Please note that all values here are machine-learned estimates of the indicated method's results, not actual calculations or measurements. Some random noise has been added.

ML-estimated HSE06 | Sb on the O sublattice and a single Sb atom replacing O on neighbouring sites in rutile SnO2 | pairing energy (isolated neutral defects minus neutral pair, positive if bound) | -0.8 eV
For substitutional P on the O site with Au occupying one Zr site as its nearest neighbour in ZrSiO4 (I41/amd), ML-estimated HSE06 gives the complex binding energy (sum of the two neutral formation energies minus that of the neutral pair) as about 3.8 eV.
Next is Bi at a site normally held by Ge at the Ge(111) face beneath a layer of Yb (remark: an idealized interface), where ML-estimated r2SCAN puts the best-site segregation energy at -2.4 eV.
The defect-defect binding energy for an extra Al atom between lattice sites directly beside Se substituting for O in bixbyite Y2O3 (remark: all defects neutral), according to ML-estimated HSE06, is 0.3 eV.
The ML-estimated r2SCAN result for the relaxed interfacial work of separation of Pt(001)/RuO2(101) (rutile structure) with P at a dose of 9.6e14 cm^-2 between film and substrate (remark: not checked against measurements) is 2.11 J/m².
Note on the nearest-neighbour pair of a single Br atom replacing Si and the Zn-on-Si substitution in silicon: defect-pair binding energy (all species neutral, positive for attraction) with ML-estimated HSE06 is 2.6 eV.
Within the ML-estimated HSE06 approximation, the capture energy (drop in energy on adding one neutral interstitial to the neutral cluster) for an extra Zr atom between lattice sites trapped by the AlV cluster in germanium takes the value 2.3 eV.
Estimated pair binding strength (energy by which the neutral pair lies below its separate neutral constituents) for an interstitial Co atom directly beside As substituting for Si in SiGe (ML-estimated HSE06): 0.6 eV.
ML-estimated r2SCAN+rVV10 predicts the relaxed work of separation (impurity left on the energetically preferred surface) for TaN(001) (rock salt structure) coated with Al3Sc(111), with 7.6 atoms of Cl per square nanometre at the boundary (remark: this method has passed no lab check, and failed one on pairs that react) to be 1.0 J/m².
Based on ML-estimated r2SCAN, the energy of segregation (dopant at the optimal interface site minus dopant in the semiconductor) for a single As atom replacing Si where Sb meets Si(110) (remark: an idealized interface) is estimated at -0.37 eV.
Result for a defect pair in AlAs (F-43m) with Si occupying one As site next to interstitial Mo, ML-estimated HSE06 level, pairing energy (isolated neutral defects minus neutral pair, positive if bound): 1.60 eV.
The entry for one Sb atom in place of a host Si atom sitting between the amorphous Sc0.9Hf0.1O1.55 film and the Si(001) surface (remark: an idealized interface; a learned potential made the glass) records the ML-estimated r2SCAN segregation energy per atom (most stable interface position minus a position inside the semiconductor) as about -0.20 eV.
